# A fitted model's guesses

Q: What does ML-r2SCAN give for barium palladium yttrium antimonide (Ba2Pd6YSb) (space group No. 12)?
A: The estimated Eg (with SOC) is 0.01 eV.

Task: estimate the ML-r2SCAN result for scandium platinum germanide (Sc2Pt9Ge) (space group No. 123).
Answer: interband imaginary permittivity ε″ at 1.5 eV 25.8